Estimates from a network trained on simulations for known or invented materials.

| formula | method | remark | V$_{t}$ shift [V] |
|---|---|---|---|
| SiO$_{2}$/HfO$_{2}$ (amorphous, oxide dipole layer with Gd/Ta = 50/50) | ML-r²SCAN | a learned potential made the glass; this method failed a lab check; the HfO2 is largely crystalline | -0.21 |